Within ML-r²SCAN+rVV10 and r²SCAN, tetragonal Al2CuPd4Se4S6 in I-4, No. 82 is found to have a mean longitudinal polar phonon of 31.9 meV.
Within ML-r2SCAN, orthorhombic CaNiGeO4 in Pnma, No. 62 is found to have a mean longitudinal polar phonon of 67.6 meV.
Within ML-r²SCAN+rVV10 and r²SCAN, BaLiInGeS4 in C2 is found to have a mean longitudinal polar phonon of 23.9 meV.
rhombohedral Al2AsP in R3m, No. 160 was studied in ML-r²SCAN+rVV10 and r²SCAN, where its mean longitudinal polar phonon equals 56.0 meV.
Within ML-r2SCAN, rhombohedral aluminium niobate (AlNbO4) in R-3m, No. 166 is found to have a mean longitudinal polar phonon of 89.2 meV.
Within ML-r2SCAN, BeSnN2 in I-42d is found to have a mean longitudinal polar phonon of 86.3 meV.
Within ML-r2SCAN, monoclinic CaSc2Si2O8 in P2_1, No. 4 is found to have a mean longitudinal polar phonon of 70.7 meV.
triclinic potassium tetrasulfide (KS2) in P-1, No. 2 was studied in ML-r²SCAN+rVV10 and r²SCAN, where its mean longitudinal polar phonon equals 20.7 meV.